At the ML-r2SCAN+rVV10 level, Al2As5Ca3GeK in Cm (remark: without LO-TO splitting) shows a highest Γ-point phonon frequency of 364 cm-1.

At the ML-r2SCAN+U level, Ca2MoO6Y in P21/c (remark: without LO-TO splitting) shows a highest Γ-point phonon frequency of 766 cm-1.

According to ML-r2SCAN meta-GGA, BaS3Sn in Pnma (remark: without LO-TO splitting) has a highest Γ-point phonon frequency of 337 cm-1.

According to ML-r2SCAN+rVV10, BeMg2Se2Te in Cmc21 (remark: without LO-TO splitting) has a highest Γ-point phonon frequency of 453 cm-1.

According to ML-r2SCAN meta-GGA, AgInSSe in R3m (remark: without LO-TO splitting) has a highest Γ-point phonon frequency of 282 cm-1.

According to ML-r2SCAN meta-GGA, Al6ReO12 in R-3 (remark: without LO-TO splitting) has a highest Γ-point phonon frequency of 916 cm-1.

At the ML-r2SCAN meta-GGA level, O6Sc2W in P312 (remark: without LO-TO splitting) shows a highest Γ-point phonon frequency of 840 cm-1.

According to ML-r2SCAN meta-GGA, La2N7P3 in C2/c (remark: without LO-TO splitting) has a highest Γ-point phonon frequency of 1133 cm-1.

At the ML-r2SCAN+U level, Cs3GdO7TaY in Pmm2 (remark: without LO-TO splitting) shows a highest Γ-point phonon frequency of 726 cm-1.

At the ML-r2SCAN meta-GGA level, NdScO3 in Pnma (remark: without LO-TO splitting) shows a highest Γ-point phonon frequency of 672 cm-1.

According to ML-r2SCAN meta-GGA, BaZn3GeRuRh2O11 in C2/m (remark: without LO-TO splitting) has a highest Γ-point phonon frequency of 696 cm-1.

According to ML-r2SCAN meta-GGA, AsCoNi in P-62m (remark: without LO-TO splitting) has a highest Γ-point phonon frequency of 301 cm-1.